Estimated by a model fitted to DFT

- GeO2 [P42/mnm], tungsten diffusing interstitially, rutile, charge state +1: surrogate HSE06 migration barrier 1.38 eV
- SnO2 [P42/mnm], bromine diffusing interstitially, rutile, charge state -1: surrogate HSE06 migration barrier 0.42 eV
- ZnSe [F-43m], Hf migration by the interstitial mechanism, zinc-blende, charge +2: ML-HSE06 migration barrier 1.32 eV
- SnO [P4/nmm], tungsten diffusing interstitially, tetragonal, charge state +6: ML-r2SCAN migration barrier 1.59 eV
- Si [Fd-3m], silicon-vacancy-assisted migration of silicon-site lithium, diamond-cubic, charge state -2: estimated r2SCAN migration barrier 1.74 eV
- In2O3 [Ia-3], indium-vacancy-assisted migration of indium-site cadmium, bixbyite, charge state -4: ML-estimated r2SCAN migration barrier 2.08 eV
- BeO [P63mc], oxygen-vacancy-assisted migration of oxygen-site arsenic, wurtzite, charge state +1: ML-predicted r2SCAN migration barrier 3.29 eV
- AlN [P63mc], Cr migration by the interstitial mechanism, wurtzite, charge +1: ML-estimated r2SCAN migration barrier 2.14 eV
- HfO2 [P21/c], C migration by the interstitial mechanism, monoclinic, charge +2: ML-r2SCAN migration barrier 1.37 eV
- La2O3 [P-3m1], lanthanum-vacancy-assisted migration of lanthanum-site cadmium, hexagonal, charge state -4: ML-estimated r2SCAN migration barrier 1.44 eV
- Sc2O3 [Ia-3], scandium-vacancy-assisted migration of scandium-site niobium, bixbyite, charge state -1: estimated HSE06 migration barrier 3.26 eV
- TiO2 [I41/amd], Ni migration by the interstitial mechanism, anatase, charge +4: ML-r2SCAN migration barrier 1.13 eV
- TaC [Fm-3m], tantalum-vacancy-assisted migration of tantalum-site tin, rock-salt: ML-estimated r2SCAN migration barrier 5.08 eV
- BN [F-43m], chromium diffusing interstitially, zinc-blende, charge state +3: ML-estimated HSE06 migration barrier 2.59 eV
- GaN [P63mc], silver diffusing interstitially, wurtzite, charge state +2: surrogate r2SCAN migration barrier 0.81 eV
- NiSi2 [Fm-3m], silicon-vacancy-assisted migration of silicon-site manganese, fluorite-type: estimated r2SCAN migration barrier 1.85 eV